Estimates, from a fitted model

Columns: ML-estimated Hill shear modulus [GPa]; ML-estimated volume per atom [Å³]; ML-estimated Debye temperature [K]; ML-estimated thermal conductivity [W/(m K)]; ML-estimated energy of formation [eV/atom]
NiBr2O6 is 20.7 13.97 288 2.98 -0.25
NbCr2Sb0.4P0.6O8 is 85 11.31 584 3.61 -2.47
LaTeN is 30.9 23.8 233 3.67 -1.38
KSr2Ta3O10 is 66 14.24 398 2.06 -3.16
LaSbPd is 32.7 24.9 225 1.75 -1.19
TiGa2 is 70 15.83 434 27.4 -0.44
SrH4SO6 is 15.2 10.72 344 1.04 -1.75
Nb0.95Mo0.05C0.97 (space group Fm-3m) is 200 11.12 766 46.9 -0.69
VCrCu6 is 54 12.47 338 20.4 0.08
Ir0.92W0.08 is 219 14.26 396 59 -0.08
BaSr5H2O7 is 36.0 15.78 338 1.88 -2.71
Sm2AgH7 is 35.0 10.66 345 6.3 -0.44
Zn2Ge is 36.2 17.98 321 21.4 -0.04
Ir2Mn is 150 13.89 371 40.2 -0.21
Zr2SiH2O5 is 53 11.57 478 3.79 -2.69
MgNa0.97Ag0.03F3 is 42.8 11.32 552 3.89 -3.50